ML-DFT-r2SCAN gives Fe₂Ge₂Si (P4/mmm, tetragonal) a rigidity modulus of 103 GPa.

ML-DFT-r2SCAN predicts that the (100) surface of HfLa₃P₄ (Cmmm, orthorhombic) has a WF of 3.2 eV.

ML-DFT-r2SCAN predicts that Ag₄La₃Sn₂ (C2/m, monoclinic) has a plasma frequency of 2.4 eV.

ML-DFT-r2SCAN gives scandium zirconate (R3, rhombohedral) a rigidity modulus of 84 GPa.

ML-DFT-r2SCAN gives BiLaMoO₆ (P1̄, triclinic) an estimated band gap of 3.0 eV.

ML-r2SCAN+rVV10 with HSE06 band edges gives a Se_S center in ordered SnSe₀.₅S₀.₅ (Pmc2₁, orthorhombic) (growth conditions most conducive to defect formation) (remark: further charges may be stable) a defect formation energy with EF halfway between the VBM and CBM of 0.0 eV.

ML-r2SCAN+rVV10 predicts that amorphous Pb76Ti16Sr8 oxide (remark: a learned potential made the glass) has a mass density (ρ) of 7.4 g/cm3.

ML-DFT-r2SCAN gives La3Pt on amorphous HfO2 (remark: a learned potential made the glass) an unrelaxed W_sep of 3.1 J/m^2.

ML-r2SCAN+rVV10 predicts that P4/mmm TiAlN₂(001) [rock salt (100)] on a P6₃/mmc MoTe₂(0001) substrate, coincidence cell 2 (remark: this method failed a lab check) has a W_sep of 1.0 J/m^2.

ML-DFT-r2SCAN predicts that GeLi₂O₃SeZn (P1̄, triclinic) has an electron band mass of 0.4 mₑ.

ML-r2SCAN+rVV10 predicts that Fd3̄m YRh₂(111) on an I4₁/a SrWO₄(101) substrate (remark: this method failed a lab check) has a W_sep of 1.6 J/m^2.

ML-HSE06 with spin–orbit coupling predicts that the In₀.₅Al₀.₀₆₂₅Ga₀.₄₃₇₅As–InAs heterointerface, pseudomorphic on InAs₀.₃₁₂₅P₀.₆₈₇₅(001) (remark: this method failed a lab check) has a valence band offset Ev(first layer) − Ev(second layer) of -0.1 eV.

ML-r2SCAN+rVV10 with HSE06 band edges gives the Fe(110)/1L-Bi₂Se₃ contact (remark: this method failed a lab check) a Schottky barrier to the conduction band of -0.6 eV.

ML-DD-r2SCANH predicts that AsEr₂O₂PRa₂ (P1̄, triclinic) (remark: 4f levels left out) has an estimated band gap of 1.8 eV.

ML-r2SCAN with HSE06 band edges gives O-terminated diamond(001) covered by Re₂P (remark: this method failed a lab check) a Schottky barrier to the conduction band of 3.1 eV.

an ML model of a dielectric-dependent hybrid with spin–orbit coupling gives the PbGeO₃–NaSbO₃ heterointerface, pseudomorphic on Ba₀.₅Sr₀.₅TiO₃(001) (remark: this method failed a lab check) a valence band offset Ev(first layer) − Ev(second layer) of 1.5 eV.

ML-r2SCAN+rVV10 with HSE06 band edges gives Al on Np's site in Tl2NpCl6 (P21/c) (remark: further charges may be stable) a (+1/0) charge transition level above the VBM of 1.0 eV.

ML-DFT-HSE06 predicts that the (100) surface of CaGdLuO4 (Imma) (from the bulk band edges) has an ionisation energy of 5.4 eV.

ML-r2SCAN+U predicts that the (213̄1) surface of Cl₈Cu₅F₆NiPd (R3, rhombohedral) has a surface formation energy of 0.3 J/m^2.

ML-DFT-r2SCAN predicts that C and Sc on each other's sites in BCNiSc (P4/nmm, tetragonal) (charge: 0) has an energy required to interchange two atoms on nearby lattice sites of 9.9 eV.

ML-DFT-r2SCAN gives GaNbNd₄O₁₄Sr₄ (P6₃, hexagonal) (remark: 4f levels left out) an estimated band gap of 4.0 eV.

ML-DFT-r2SCAN predicts that GaScO3 (R32) has a static εr of 18.

ML-r2SCAN+rVV10 predicts that melt-quenched amorphous zinc tin tungsten oxide (Sn/(Zn+Sn+W) = 0.3, W/(Zn+Sn+W) = 0.21) (remark: a learned potential made the glass) has a Young's modulus of elasticity of 88 GPa.

ML-r2SCAN+rVV10 predicts that the TiS₂/1L-WSSe (Se side down) contact has an unrelaxed work of adhesion of 0.3 J/m^2.